These calculated values have been blurred a little, so none is exact.

Density functional theory with approximate r2SCAN+rVV10 with HSE06 band edges puts the hole barrier from the lower sheet into the upper for BiOCl on MoSe2 (remark: this method failed a lab check: barrier for holes) at 2.9 eV.
In this work, the hole barrier from the lower sheet into the upper for a WS2/MoxW1−xTe2 (x = 0.25) van der Waals heterostructure (remark: this method failed a lab check: barrier for holes) at the approximate r2SCAN+rVV10 with HSE06 band edges level is about 0.67 eV.
Result for a MoS2/MoTeSe van der Waals heterostructure (remark: this method failed a lab check: barrier for holes), approximate r2SCAN+rVV10 with HSE06 band edges level, hole barrier from the lower sheet into the upper: -0.1 eV.
Property: hole barrier from the lower sheet into the upper; system: antimonene on PtTe2 (remark: this method failed a lab check: barrier for holes); approximate r2SCAN+rVV10 with HSE06 band edges value: about 0.36 eV.
The hole barrier from the lower sheet into the upper obtained with approximate r2SCAN+rVV10 with HSE06 band edges for a MoTeSe/ZrS2 van der Waals heterostructure (remark: this method failed a lab check: barrier for holes) is about -1.01 eV.
We consider a LaOCl/arsenene van der Waals heterostructure (remark: this method failed a lab check: barrier for holes), for which the approximate r2SCAN+rVV10 with HSE06 band edges hole barrier from the lower sheet into the upper is 1.9 eV.
In the approximate r2SCAN+rVV10 with HSE06 band edges description of a SnS2/HfNI van der Waals heterostructure (remark: this method failed a lab check: barrier for holes), the hole barrier from the lower sheet into the upper is 2.60 eV.
Entry for a BiOCl/SnS van der Waals heterostructure (remark: this method failed a lab check: barrier for holes): approximate r2SCAN+rVV10 with HSE06 band edges hole barrier from the lower sheet into the upper = about 3.29 eV.
For reference, the approximate r2SCAN+rVV10 with HSE06 band edges hole barrier from the lower sheet into the upper for a PtTeSe/InSe van der Waals heterostructure (remark: this method failed a lab check: barrier for holes) is about -0.6 eV.
We report the approximate r2SCAN+rVV10 with HSE06 band edges hole barrier from the lower sheet into the upper for a MoxW1−xSe2 (x = 0.25)/HfS2 van der Waals heterostructure (remark: this method failed a lab check: barrier for holes) as about -1.2 eV.
